# Properties predicted by machine learning for materials that may not exist (not calculations)

When glassy Fe₇₃Zr₁₀Al₉Cr₈ is calculated with ML-r²SCAN (remark: a learned potential made the glass), the formation energy is 0.10 eV/atom.
We ran ML-r²SCAN+rVV10 on Ti₀.₅₆Zr₀.₄₄O₂ glass (remark: a learned potential made the glass) and found that its formation energy is -3.47 eV/atom.
We ran ML-r²SCAN+rVV10 on amorphous Si62La17Ba14B7 oxynitride with 20% N (remark: a learned potential made the glass) and found that its formation energy is -2.76 eV/atom.
We ran ML-r²SCAN+rVV10 on amorphous Zn89Si11 oxide (remark: a learned potential made the glass) and found that its formation energy is -1.77 eV/atom.
When N₇₁Cr₂₃B₆ glass is calculated with ML-r²SCAN (remark: a learned potential made the glass), the formation energy is -0.23 eV/atom.
When amorphous Al55Fe45 oxynitride with 32% N is calculated with ML-r²SCAN+rVV10 (remark: a learned potential made the glass), the formation energy is -2.11 eV/atom.
We ran ML-r²SCAN+rVV10 on Al₂O₃-SiO₂-TeO₂ glass (42.9 mol% SiO₂ and 14.3 mol% TeO₂, balance Al₂O₃) (remark: a learned potential made the glass) and found that its formation energy is -2.89 eV/atom.
We ran ML-r²SCAN+rVV10 on HfO₂-In₂O₃-Al₂O₃ glass (28.8 mol% In₂O₃ and 8.2 mol% Al₂O₃, balance HfO₂) (remark: a learned potential made the glass) and found that its formation energy is -2.90 eV/atom.
We ran ML-r²SCAN+rVV10 on Nb₂O₅-TiO₂ glass (36.1 mol% TiO₂, balance Nb₂O₅) (remark: a learned potential made the glass) and found that its formation energy is -2.93 eV/atom.
We ran ML-r²SCAN+rVV10 on C₀.₅₁N₀.₂H₀.₁₉Si₀.₁ glass (density 1.994 g/cm³) (remark: a learned potential made the glass) and found that its formation energy is -0.07 eV/atom.
We ran ML-r²SCAN+rVV10 on TiO₂-doped Al₂O₃ glass (16.5 mol% TiO₂) (remark: a learned potential made the glass) and found that its formation energy is -3.23 eV/atom.
When H₀.₅₃Si₀.₃₈N₀.₀₉ glass (density 1.725 g/cm³) is calculated with ML-r²SCAN+rVV10 (remark: a learned potential made the glass), the formation energy is -0.08 eV/atom.
When Si₀.₉₅Zr₀.₀₅OxNy glass (N/(N+O) = 0.56) is calculated with ML-r²SCAN+rVV10 (remark: a learned potential made the glass), the formation energy is -1.83 eV/atom.
We ran ML-r²SCAN+rVV10 on amorphous Ta51Sn21Mg16Zn12 oxide (remark: a learned potential made the glass) and found that its formation energy is -2.67 eV/atom.
We ran ML-r²SCAN+rVV10 on Hf₀.₄₁Ge₀.₃₁Ti₀.₂₈O₂ glass (remark: a learned potential made the glass) and found that its formation energy is -2.98 eV/atom.
We ran ML-r²SCAN+rVV10 on amorphous Sb32Ge17Te51 (remark: a learned potential made the glass) and found that its formation energy is 0.05 eV/atom.